These calculated values have been blurred a little, so none is exact

Crystal; Symmetry; System; Theory; Remark; Result
monoclinic HfO2; P21/c; nearest-neighbor pair of sulfur on the oxygen site and a fluorine atom occupying an oxygen site; approximate HSE06; a level of F_O–S_O may be missing; binding energy (attraction positive) for F_O(+1) + S_O(0) → F_O–S_O(+1) 0.01 eV
wurtzite GaN; -; substitutional Cd on the Ga site directly beside the In-on-Ga substitution; approximate HSE06; -; equilibrium binding energy at the valence band's top 0.28 eV
silicon; -; Al_Si-Se_Si complex; approximate HSE06; -; binding energy of the neutral pair 1.92 eV
beta-Ga2O3; C2/m; complex of hafnium substituting for gallium and sulfur substituting for oxygen; approximate HSE06; "Hf_Ga–S_O(+5) may not be converged; the host may rearrange around Hf_Ga–S_O(+5); S_O(+4) may not be converged; the host may rearrange around S_O(+4)"; binding energy of the +5 complex -1.83 eV